Surrogate-model predictions

When substitutional Li on the Al site and the Cl_i defect on neighbouring sites in wurtzite AlN (space group P63mc) is calculated with ML-estimated HSE06 (remark: shallow levels aren't counted), the 0/-1 ionization level above the VBM is 1.49 eV.
When the +2 state of the Au interstitial in rhombohedral LiTaO3 is calculated with ML-predicted HSE06, the migration enthalpy is 1.53 eV.
We ran ML-HSE06 on Ta on the Mo sublattice adjacent to an extra Li atom between lattice sites in bulk 2H-MoS2 and found that its binding energy with the Fermi level at the conduction band's bottom is 0.37 eV.
We ran estimated HSE06 on Hf_C with a neighbouring V_C [-1] in SiC (3C) and found that its migration barrier is 4.93 eV.
We ran ML-estimated HSE06 on Na at a Hf site next to a F atom at an interstitial site in monoclinic HfO2 and found that its stabilization energy of the pair in Na_Hf(-3) + F_i(-1) → Na_Hf–F_i(-4) is 0.03 eV.
When the nearest-neighbour configuration of a single Mo atom replacing Sn and interstitial Cr in rutile SnO2 (space group P42/mnm) is calculated with surrogate HSE06, the binding energy, neutral complex from neutral partners is 0.82 eV.
When a vacancy of Ga next to a vacancy of Zn in InGaZnO4 (space group P2/m) (an ordered alloy) is calculated with ML-estimated HSE06 (remark: shallow levels aren't counted), the CBM-referenced depth of ε(+1/0) is 1.83 eV.
We ran ML-estimated HSE06 on diffusing Ru interstitials [+2] in ZrO2 (tetragonal) and found that its activation energy for migration is 2.48 eV.
When the nearest-neighbour pair of As on the Si sublattice and Na at an interstitial site in silicon is calculated with estimated HSE06, the binding energy (positive if they attract) (As_Si(+1) + Na_i(+1) → As_Si–Na_i(+2)) is -0.46 eV.
When interstitial B atoms carrying total charge +1 in α-quartz SiO2 is calculated with surrogate HSE06, the diffusion barrier is 1.71 eV.
We ran estimated r2SCAN on Sr substituting Zn and migrating via a Zn vacancy in the -2 charge state in ZnO (wurtzite) and found that its energy barrier for diffusion (excluding formation) is 1.42 eV.
When the Cu_i defect as a nearest neighbour of the Cr_i defect in wurtzite GaN is calculated with estimated HSE06 (remark: shallow levels aren't counted), the +2/+1 charge-state transition energy above the VBM is 2.11 eV.
When Ge in interstitial configuration in the +2 charge state in bixbyite Y2O3 is calculated with ML-predicted r2SCAN, the migration barrier is 1.5 eV.
When substitutional Zn on the B sublattice beside Mn on the B site in zinc-blende BAs is calculated with surrogate HSE06 (remark: shallow levels aren't counted), the +1/-1 thermodynamic level (from VBM) is 0.24 eV.
When Ca on Ge's site next to Mg on Ge's site in alpha-quartz GeO2 (space group P3121) is calculated with surrogate HSE06, the defect-pair binding energy for Ca_Ge(-2) + Mg_Ge(-2) → Ca_Ge–Mg_Ge(-4) is -2.27 eV.
We ran ML-HSE06 on the 1NN complex of Re occupying one Ga site with As at an interstitial site in zinc-blende GaAs and found that its binding energy of the pair in charge state +2 is 0.55 eV.
When an extra Co atom between lattice sites next to S on the O sublattice in rutile TiO2 is calculated with surrogate HSE06, the binding energy (positive if they attract) (between neutral defects) is 0.2 eV.
We ran ML-HSE06 on the Be-on-In substitution and La at a site normally held by In side by side in bixbyite In2O3 (space group Ia-3) and found that its binding energy (attraction positive) for Be_In(-1) + La_In(0) → Be_In–La_In(-1) is 0.39 eV.
When sulfur in place of one oxygen atom next to a sodium atom at an interstitial site in C-type Sc2O3 is calculated with ML-estimated HSE06 (remark: shallow levels aren't counted), the 0/-1 charge-state transition energy above the VBM is 5.42 eV.
We ran estimated HSE06 on Cd on the Hf sublattice next to the Ta-on-Hf substitution in HfZrO4 (space group Pc) (an ordered alloy) and found that its reaction energy gain for Cd_Hf(-2) + Ta_Hf(+1) → Cd_Hf–Ta_Hf(-1) is 0.49 eV.
We ran ML-predicted HSE06 on La on B's site next to Mg on B's site in h-BN (space group P63/mmc) and found that its binding energy of the pair in charge state -1 is 0.73 eV.
We ran ML-predicted HSE06 on the Cu-on-Ge substitution paired with Se at a site normally held by Ge at nearest-neighbour distance in zinc-blende SiGe (space group F-43m) (an ordered alloy) and found that its fixed-charge binding energy (q = 0) is 1.38 eV.
When Ti on Al's site next to interstitial Li in alpha-Al2O3 is calculated with surrogate HSE06 (remark: shallow levels aren't counted), the transition level above valence band (+1/0) is 5.41 eV.
We ran ML-estimated HSE06 on C on O's site next to N on O's site in cuprite (Cu2O) and found that its binding energy at E_F = mid-gap is 0.33 eV.